Neural-network predictions for possibly hypothetical materials (not first-principles results):

ML-r2SCAN shifted to the HSE06 gap run on Sc₃GaCu₄O₁₀ (P1̄, no. 2) finished: α_dir(589 nm) = 0 per μm
ML-r²SCAN run on ScBiCo4 (F-43m) finished: average volume per atom = 15 Å^3/atom
ML-r²SCAN run on SnAs₂S₆ (R3, no. 146) finished: c-axis hole mass mh,c = 3 m_0
ML-r2SCAN with HSE06 band edges run on La2BiPSe2O5 (Pbcn), interstitial O, in the growth that favours it most (remark: further charges may be stable) finished: formation energy in the 0 charge state with the Fermi level at the valence band maximum = 2.2 eV
ML-r2SCAN+rVV10 run on La₂O₃-WO₃-SiO₂ glass (molar ratio 29:49:21.9) (remark: a learned potential made the glass) finished: avg. CN of cations = 5.9
ML-r²SCAN run on Cs3BaAm9O18 (P-3m1) finished: formation energy per atom including spin-orbit coupling = -3.0 eV/atom
ML-r²SCAN run on (101̄0) Be₉O₆N₂ surface (P6₃/mmc, no. 194) finished: half the trace of the surface stress tensor (tensile positive) = 1.4 N/m
ML-r2SCAN+rVV10 with HSE06 band edges run on SrLaAsTe (R3m), Na on Sr's site, in the growth that favours it most (remark: further charges may be stable) finished: formation energy in the -1 charge state with the Fermi level at the valence band maximum = 1.3 eV
ML-r2SCAN shifted to the HSE06 gap run on Tl₂Mo₄O₉ (P1̄, no. 2) finished: optical absorption edge at 10 μm⁻¹ (direct transitions only) = 2.0 eV
ML-r2SCAN+rVV10 run on Er2Si4Te8RhW4 (C2) finished: resistivity × MFP along the best axis = 44 ×10⁻¹⁶ Ω m²
ML-r2SCAN+rVV10 run on Ag₂Ga₂Po₃Se (C2, no. 5), temperature: 300 K finished: frequency at which the normalised accumulated lattice thermal conductivity reaches 50% = 22 cm^-1
ML-r²SCAN run on La₃Ag (P4/mmm, no. 123) finished: imaginary part of the interband dielectric function at 3 eV = 7.7
ML-r2SCAN+U run on Sr4Y2Fe2O11 (Pmc21) finished: mean sound velocity vm = 3.8 km s⁻¹
ML-r²SCAN run on Sr₄Zn₃Fe₅Pd₇ (Cmce, no. 64) finished: resistivity × MFP along the best axis = 24 ×10⁻¹⁶ Ω m²
ML-PBEsol+U, on the structure from r2SCAN, of the electrons alone, at long wavelengths run on Gd4V4O11 (Pbam) finished: linear birefringence = 0.44
ML-r2SCAN+U run on (0 1 0) Cu₃Sc₄(PO₄)₆ surface (P1̄, no. 2) finished: position of filled surface states above the valence band edge = 0.24 eV
ML-r²SCAN run on RhSbTh (P2₁3, no. 198) finished: highest longitudinal-optic (LO) polar mode frequency = 174 cm^-1
ML-r²SCAN run on Pd₈Sn₂Ge (P4/mmm, no. 123) finished: color coordinate L* = 84
ML-r2SCAN+rVV10 run on YCo₂Si₂O₃F₁₃ (Cmm2, no. 35) finished: elastic modulus c66 = 26 GPa
ML-r²SCAN run on Rh₃As₂Se₄ (Pbca, no. 61) finished: 633 nm reflectance = 46 %
ML-r²SCAN run on Hf₆Zr₃SnBi₂Rh₁₈ (Pbam, no. 55) finished: E_coh = 6.2 eV/atom
ML-r2SCAN+rVV10 shifted to the HSE06 gap run on NaYZnCl6 (P-31c) finished: real part of the refractive index at 589 nm with the electric field perpendicular to c = 1.8
ML-r2SCAN+rVV10 shifted to the HSE06 gap run on Sr(PF₆)₂ (P6̄2m, no. 189) finished: α_dir(589 nm) = 0 per μm
ML-r2SCAN+U run on Zn₂Fe₂NiPdF₁₂ (C2, no. 5) finished: vibrational free energy at 50 K = 48 meV atom⁻¹